Estimates for ideal, clean interfaces

ZrRu (110) [Pm-3m] deposited on KTbS2 (10-14) [R-3m] by surrogate r²SCAN+rVV10 (remark: this method failed a lab check: work of separation) → work of separation per unit area 1.73 J/m²